Surrogate-model predictions

We ran estimated hybrid DFT (HSE06) on manganese substituting for gallium adjacent to iron substituting for gallium in hexagonal GaN and found that its binding energy of the complex for E_F at the CBM (isolated defects minus complex) is -0.22 eV.
When Ru on Si's site next to interstitial C in 4H-SiC [P63mc] is calculated with estimated hybrid DFT (HSE06), the binding energy of the complex for E_F at midgap (isolated defects minus complex) is 2.48 eV.
When tantalum substituting for titanium adjacent to tantalum substituting for titanium in anatase TiO2 [#141] is calculated with estimated hybrid DFT (HSE06), the binding energy of the complex for Fermi level at the host's own trapped hole's level (isolated defects minus complex) is -0.11 eV.
When tungsten substituting for indium adjacent to molybdenum substituting for indium in bixbyite In2O3 is calculated with estimated hybrid DFT (HSE06), the binding energy of the complex for (Mo_In–W_In) (q = +3) formed from Mo_In (q = +1) + W_In (q = +3) + e⁻ (isolated defects minus complex) is -0.29 eV.
We ran estimated hybrid DFT (HSE06) on an iron interstitial defect adjacent to sulfur on a lattice site in diamond cubic Si and found that its binding energy of the complex for (S_Si–Fe_i) (q = 0) formed from S_Si (q = 0) + Fe_i (q = 0) (isolated defects minus complex) is 0.96 eV.
We ran estimated hybrid DFT (HSE06) on tungsten substituting for hafnium adjacent to lutetium substituting for hafnium in ferroelectric orthorhombic HfO2 and found that its binding energy of the complex for (Lu_Hf–W_Hf) (q = -4) formed from Lu_Hf (q = -1) + W_Hf (q = -3) (isolated defects minus complex) is -0.29 eV.
We ran surrogate hybrid DFT (HSE06) on lithium substituting for aluminum adjacent to carbon substituting for oxygen in alpha-Al2O3 and found that its binding energy of the complex for (C_O–Li_Al) (q = +5) formed from C_O (q = +6) + Li_Al (q = -1) (isolated defects minus complex) is 4.95 eV.
We ran ML-estimated hybrid DFT (HSE06) on F on O's site next to S on O's site in cubic Sc2O3 [Ia-3] and found that its binding energy of the complex for neutral pair from neutral constituents (isolated defects minus complex) is 0.31 eV.
We ran surrogate hybrid DFT (HSE06) on titanium substituting for boron adjacent to hafnium substituting for boron in c-BN and found that its binding energy of the complex for (Hf_B–Ti_B) (q = +2) formed from Hf_B (q = +1) + Ti_B (q = +1) (isolated defects minus complex) is -0.37 eV.
We ran ML-predicted hybrid DFT (HSE06) on an oxygen interstitial defect adjacent to zirconium substituting for zinc in sphalerite (ZnS) and found that its binding energy of the complex for neutral pair from neutral constituents (isolated defects minus complex) is 3 eV.
We ran ML-hybrid DFT (HSE06) on tungsten substituting for molybdenum adjacent to indium substituting for molybdenum in molybdenite (MoS2) [#194] and found that its binding energy of the complex for (In_Mo–W_Mo) (q = -2) formed from In_Mo (q = -2) + W_Mo (q = 0) (isolated defects minus complex) is -0.06 eV.
When Al on Zn's site next to Sn on Zn's site in InGaZnO4 [P2/m] (an ordered alloy) is calculated with ML-estimated hybrid DFT (HSE06), the binding energy of the complex for E_F at the VBM (isolated defects minus complex) is -0.61 eV.